Rough figures, taken from calculations and perturbed at random.

The approximate HSE06 prediction for the metastable transition level below conduction band (0/-1) of Bi on Ge's site next to S on Ge's site in diamond-cubic Ge (Fd-3m) (remark: a level of Bi_Ge–S_Ge(0) may be missing) is 0.11 eV.
At the approximate HSE06 level, the segregation energy (from the interior of Si) for substitutional C on Ge or Si sites at the Si0.75Ge0.25/Si(001) interface (1.69×10¹⁴ per cm²) (remark: the alloy is an ordered stand-in) is about 0.01 eV.
As for N on O's site next to Ti on Zr's site in monoclinic ZrO2 (P21/c), the lowest energy found relative to the nearest pair (charge -1, 4.63 Å apart) with approximate r2SCAN comes out at 0.0 eV.
The predicted work of separation for the PdCoO2(0001) (R-3m)/Ta2Si(101) (I4/mcm) interface, using approximate r2SCAN+rVV10, is 5.51 J/m².
